Neural-network predictions for known or invented materials (not calculations)

We ran ML-HSE06 on ScPO3 (0001) (space group R-3, no. 148) (from the bulk band edges) and found that its VBM depth below vacuum is 6.63 eV.
We ran ML-HSE06 on ordered Ag2Sn0.25Ge0.75SeS2 (31-1) (space group Cm, no. 8) (from the bulk band edges) and found that its VBM depth below vacuum is 6.19 eV.